Surrogate-model predictions for materials that may not exist (not simulated directly):

When WNi4 on a 4H-SiC(0001) substrate is calculated with ML-r2SCAN, the interface energy is 1.29 J/m².